At the ML-r2SCAN+rVV10 level, amorphous Ga29Al7Se64 (remark: a learned potential made the glass) shows a Young's modulus E of 31.8 GPa. At the ML-r2SCAN+rVV10 level, amorphous Sb48Se23S29 (remark: a learned potential made the glass) shows a Young's modulus E of 20.9 GPa.